Machine-learning estimates, not calculations

[estimated HSE06] 2H-WSe2, Li on W's site next to Ti on W's site: binding energy (Fermi level at the conduction band's bottom) = -1.46 eV
[ML-estimated HSE06] α-Al2O3, Mn substituting for Al adjacent to the H_i defect (remark: shallow levels aren't counted): +2/+1 thermodynamic level (from VBM) = 1.63 eV